| Compound | Functional | Remark | Young's modulus [GPa] |
|---|---|---|---|
| a-Al₀.₂₃Te₀.₂₁S₀.₅₆ | ML-r2SCAN+rVV10 | a learned potential made the glass | 26.6 |
| a-Si₀.₂₈P₀.₁₆Te₀.₂₅S₀.₃₁ | ML-r2SCAN+rVV10 | a learned potential made the glass | 18.1 |
| Mo₀.₅₉Co₀.₁₅P₀.₂₆ amorphous alloy | ML-DFT-r2SCAN | a learned potential made the glass; the modulus is about 15% above a fully relaxed glass's | 195 |
| amorphous Si89Mg11 oxynitride with 77% N | ML-r2SCAN+rVV10 | a learned potential made the glass | 210 |
| a-C-Si-H (32 at.% Si and 20 at.% H, balance C, mass density 2.535 g cm⁻³) | ML-r2SCAN+rVV10 | a learned potential made the glass | 238 |
| Co₀.₈Al₀.₁₂Zr₀.₀₈ amorphous alloy | ML-DFT-r2SCAN | a learned potential made the glass; the modulus is about 15% above a fully relaxed glass's | 147 |
| amorphous Si80Al12Bi8 oxynitride with 72% N | ML-r2SCAN+rVV10 | a learned potential made the glass | 188 |
| amorphous zirconium hafnium lanthanum aluminum oxynitride (Hf/(Zr+Hf+La+Al) = 0.33, La/(Zr+Hf+La+Al) = 0.18, Al/(Zr+Hf+La+Al) = 0.08, N/(N+O) = 0.42) | ML-r2SCAN+rVV10 | a learned potential made the glass | 131 |
| a-Sb₀.₁₉Se₀.₅₃S₀.₂₈ | ML-r2SCAN+rVV10 | a learned potential made the glass | 15.0 |
| amorphous Bi86W14 oxide | ML-r2SCAN+rVV10 | a learned potential made the glass | 41.7 |
| a-C-N-Si-H (14 at.% N, 12 at.% Si and 4 at.% H, balance C, mass density 2.925 g cm⁻³) | ML-r2SCAN+rVV10 | a learned potential made the glass | 393 |
| a-C-H-Si (23 at.% H and 9 at.% Si, balance C, mass density 1.798 g cm⁻³) | ML-r2SCAN+rVV10 | a learned potential made the glass | 111 |
| amorphous silicon boron oxynitride (B/(Si+B) = 0.06, N/(N+O) = 0.07) | ML-r2SCAN+rVV10 | a learned potential made the glass | 74 |
| Fe₀.₇₆Co₀.₁₅Hf₀.₀₉ amorphous alloy | ML-DFT-r2SCAN | a learned potential made the glass; the modulus is about 15% above a fully relaxed glass's | 145 |
| a-Ga₀.₇₇Hf₀.₁₃Sn₀.₁O₁.₆₁ | ML-r2SCAN+rVV10 | a learned potential made the glass | 126 |
| a-Si₀.₅₁La₀.₄₃Ge₀.₀₆O₁.₇₈ | ML-r2SCAN+rVV10 | a learned potential made the glass | 75 |
| a-Si₀.₈₁Te₀.₁₃B₀.₀₆O₁.₉₇ | ML-r2SCAN+rVV10 | a learned potential made the glass | 57 |
| amorphous hafnium aluminum lanthanum zirconium oxynitride (Al/(Hf+Al+La+Zr) = 0.27, La/(Hf+Al+La+Zr) = 0.17, Zr/(Hf+Al+La+Zr) = 0.07, N/(N+O) = 0.31) | ML-r2SCAN+rVV10 | a learned potential made the glass | 135 |
| a-Al₀.₇₆Mg₀.₁₉Si₀.₀₅O₁.₄₃ | ML-r2SCAN+rVV10 | a learned potential made the glass | 143 |
| amorphous S16Ga84 | ML-r2SCAN+rVV10 | a learned potential made the glass | 73 |
| a-Ga₀.₅₅La₀.₂₈W₀.₁₇O₁.₇₅ | ML-r2SCAN+rVV10 | a learned potential made the glass | 74 |
| amorphous Fe41Bi38Nb21 oxide | ML-r2SCAN+rVV10 | a learned potential made the glass | 65 |
| a-Ga₀.₂Ge₀.₃₄Te₀.₁₈Se₀.₂₈ | ML-r2SCAN+rVV10 | a learned potential made the glass | 38.9 |
| a-Sn₀.₅Si₀.₂₁Se₀.₂₉ | ML-r2SCAN+rVV10 | a learned potential made the glass | 42.4 |
| amorphous silicon titanium oxynitride (Ti/(Si+Ti) = 0.4, N/(N+O) = 0.31) | ML-r2SCAN+rVV10 | a learned potential made the glass | 120 |
| Ni₀.₆₇Zr₀.₁₂Si₀.₂₁ amorphous alloy | ML-DFT-r2SCAN | a learned potential made the glass; the modulus is about 15% above a fully relaxed glass's | 132 |
| a-C₀.₈₈O₀.₁₂ (mass density 2.292 g cm⁻³) | ML-r2SCAN+rVV10 | a learned potential made the glass | 251 |
| amorphous Cu67Nb22Bi11 oxide | ML-r2SCAN+rVV10 | a learned potential made the glass | 69 |
| a-Sn₀.₅₆Al₀.₃₁Zn₀.₁₃O₁.₇₁ | ML-r2SCAN+rVV10 | a learned potential made the glass | 137 |
| a-Ge₀.₅Sn₀.₅O₂ | ML-r2SCAN+rVV10 | a learned potential made the glass | 86 |
| a-Al₀.₄₅B₀.₄₅Si₀.₁O₁.₅₅ | ML-r2SCAN+rVV10 | a learned potential made the glass | 76 |
| a-Hf₀.₆₉Ti₀.₁₉Y₀.₁₂O₁.₉₄ | ML-r2SCAN+rVV10 | a learned potential made the glass | 142 |